Learned estimates of DFT results (not calculations).

[ML-r2SCAN meta-GGA] intermetallic Th2Zn2Co15 in R-3m, no. 166: atomisation energy per atom = 4.6 eV/atom